Estimates for ideal, clean interfaces

| crystal | theory | remark | interfacial work of separation [J/m2] |
|---|---|---|---|
| Fm-3m PtSn2(110) on P42/mnm RuO2(100) | ML-predicted r2SCAN+rVV10 | - | 1.23 |
| molybdenum disilicide-structured MoSi2 (001)/Be (0001) interface | ML-predicted r2SCAN+rVV10 | this method has passed no lab check, and failed one on pairs that react | 2.43 |
| BaSnF6 (10-10) (R-3)/HfZrO4 (001) (P-1) [baddeleyite (001)] interface | ML-predicted r2SCAN+rVV10 | - | 1.41 |
| Fd-3m SrPd2(100) on P63/mcm Hf5Al3N(10-10) | ML-predicted r2SCAN+rVV10 | - | 2.94 |
| HoMg (110) (Pm-3m)/TiAl3 (112) (I4/mmm) interface | ML-predicted r2SCAN+rVV10 | - | 2.34 |
| FeNi3 (100) (Pm-3m)/TiN (100) (Fm-3m) interface | ML-predicted r2SCAN+rVV10 | - | 2.52 |
| Al2O3 (0001) (R-3c)/CaMg2Bi2 (0001) (P-3m1) interface | ML-predicted r2SCAN+rVV10 | - | 2.16 |
| Ti6Ge5 (110) (Ibam)/OsAs2 (010) (Pnnm) interface | ML-predicted r2SCAN+rVV10 | this method failed a lab check: work of separation | 2.54 |
| Ta5N6 (10-10) (P6_3/mcm)/Nb5Si3 (100) (I4/mcm) interface | ML-predicted r2SCAN+rVV10 | - | 4.52 |
| Pm-3m CoGa(110) on Fd-3m ZnAl2O4(110) | ML-predicted r2SCAN+rVV10 | this method failed a lab check: work of separation | 1.1 |
| Pd5B2 (100) (C2/c)/ScAl3N4 (010) (Cm) [wurtzite (11-20)] interface | ML-predicted r2SCAN+rVV10 | this method failed a lab check: work of separation | 2.24 |
| Fe2B (101) (I4/mcm)/HgCdO2 (11-1) (C2/m) interface | ML-predicted r2SCAN+rVV10 | this method failed a lab check: work of separation | 1.9 |
| Hf5Ge3 (10-10) (P6_3/mcm)/Ag2F (10-10) (P-3m1) interface | ML-predicted r2SCAN+rVV10 | - | 3.57 |
| Sr-terminated orthorhombic perovskite-structured SrZrO3 (101)/Au (001) interface | ML-predicted r2SCAN+rVV10 | this method failed a lab check: a work of adhesion's change between two substrates | 0.92 |
| Ti2O3 (01-12) (R-3c)/CaAg (001) (Cmcm) interface | ML-predicted r2SCAN+rVV10 | - | 1.13 |
| Nb5Si3 (100) (I4/mcm)/Mo3Al2C (100) (P4_132) interface | ML-predicted r2SCAN+rVV10 | - | 4.29 |
| Na3OCl (110) (Pm-3m)/SiO2 (100) (I-42d) interface | ML-predicted r2SCAN+rVV10 | - | 1 |
| CaTiO3 (010) (Pnma)/Sr3Ti2O7 (001) (I4/mmm) interface | ML-predicted r2SCAN+rVV10 | - | 2.76 |
| Al (111) (Fm-3m)/HfW2 (111) (Fd-3m) interface | ML-predicted r2SCAN+rVV10 | - | 4.56 |
| Ir3Si (110) (I4/mcm)/Mg3P2 (100) (Ia-3) interface | ML-predicted r2SCAN+rVV10 | this method failed a lab check: work of separation | 2.8 |
| Fm-3m ScB12(111) on P63/mmc Ta2GaC(0001) | ML-predicted r2SCAN+rVV10 | - | 7.89 |
| VN (100) (Fm-3m)/BaTiO3 (11-20) (R3m) interface | ML-predicted r2SCAN+rVV10 | this method failed a lab check: work of separation | 1.08 |
| I4/mmm SrO2(001) on Pm-3m K3OI(100) | ML-predicted r2SCAN+rVV10 | - | 0.56 |
| TiTe2 (0001) (P-3m1)/Tb (0001) (P6_3/mmc) interface | ML-predicted r2SCAN+rVV10 | - | 2.05 |